Estimated by a model fitted to DFT

film of Pt3Sn(111) on B-terminated aluminium diboride-structured TiB2(0001)
functional: ML-r2SCAN+rVV10
remark: this method has passed no lab check, and failed one on pairs that react
work of separation: 3.39 J/m²

rhombohedral NaHoS2(10-14) on cubic LaAlO3(110)
functional: ML-r2SCAN+rVV10
work of separation: 0.94 J/m²

cubic TiN(100) on hexagonal NdGa2(10-12)
functional: ML-r2SCAN+rVV10
work of separation: 1.56 J/m²

trigonal SiTe2(0001) on palmierite-type Ba3V2O8(0001)
functional: ML-r2SCAN+rVV10
remark: this method failed a lab check: work of separation
work of separation: 0.29 J/m²

P4/nmm ZrSiSe(001) on P-3m1 HfS2(0001)
functional: ML-r2SCAN+rVV10
remark: this method failed a lab check: work of separation
work of separation: 0.26 J/m²

Pmn21 AgCd2GaS4(100) on I-42d ZnGeAs2(110)
functional: ML-r2SCAN+rVV10
work of separation: 0.65 J/m²

film of Co(0001) on Ti-terminated 211 MAX-structured Ti2GaC(0001)
functional: ML-r2SCAN+rVV10
remark: this method has passed no lab check, and failed one on pairs that react
work of separation: 4.9 J/m²

P63/mmc Hf(10-11) on Fm-3m Au(100)
functional: ML-r2SCAN+rVV10
work of separation: 4.2 J/m²

Im-3m Cs(110) on Pm-3m TmTl(110)
functional: ML-r2SCAN+rVV10
work of separation: 0.65 J/m²

tetragonal Hf3Te2(001) on tetragonal AlGaAs2(112) [zincblende (110)]
functional: ML-r2SCAN+rVV10
remark: this method failed a lab check: work of separation
work of separation: 0.28 J/m²

P21/c Co2Al9(101) on P63/mmc Ho(0001)
functional: ML-r2SCAN+rVV10
work of separation: 3.2 J/m²

cubic YH2(111) on cubic AcH2(111)
functional: ML-r2SCAN+rVV10
work of separation: 0.79 J/m²

P4/mmm FePd(001) on Fm-3m YH2(111)
functional: ML-r2SCAN+rVV10
work of separation: 2.71 J/m²

tetragonal ZnF2(110) on cubic KHgF3(100)
functional: ML-r2SCAN+rVV10
work of separation: 1.09 J/m²

tetragonal MnGa(001) on cubic TaN(100)
functional: ML-r2SCAN+rVV10
work of separation: 2.98 J/m²

cubic ZrB12(111) on tetragonal WSi2(110)
functional: ML-r2SCAN+rVV10
work of separation: 4.09 J/m²